Estimates, from a fitted model

Columns: ML-estimated elastic constant C44 [GPa]; ML-estimated θ_D [kelvin]
Fe2.925Ca0.081Mg0.0621Cd0.0069Co1.9Si3O12: 67 614
Ru3P: 84 336
Ru3InY2: 51 266
Mn0.1Mg0.9H2O2: 24.4 565
Cs3Pb3AuF12: 9.1 157
CuMnTi: 65 368
Rb3SnH7: 7.2 190
GaFeNi2: 113 324
Na3Au2Cl9: 6.7 149
YOBr: 16.6 261
tetragonal VKH2O4 [I-42d]: 12.3 326
KYbZr6P6O29: 57 499
VCuGe: 74 394
Hg0.98Cd0.02Cl: 8.5 117
Al0.2Ga0.6Co6.32W0.88: 145 432
Pb3FeTa2O9: 51 305